Values estimated by a neural network

| compound | symmetry | case | functional | remark | result |
|---|---|---|---|---|---|
| NiLiO₂ (201̄) | C2/m, #12 | - | ML-r2SCAN+U+rVV10 | - | E_vac − E_VBM 4.94 eV |
| hexagonal InN(112̄0)/trigonal CaZn₂As₂(101̄1) interface | - | - | ML-r2SCAN+rVV10 | this method failed a lab check | ideal work of separation 1.19 J/m2 |
| Ga₅As₃Se₃ | Pmmn, #59 | - | ML-r2SCAN meta-GGA | - | predicted energy gap 0.78 eV |
| ordered Mg₀.₂Cd₀.₈O (210) | I4̄, #82 | from the bulk band edges | ML-HSE06 hybrid DFT | - | E_vac − E_VBM 6.55 eV |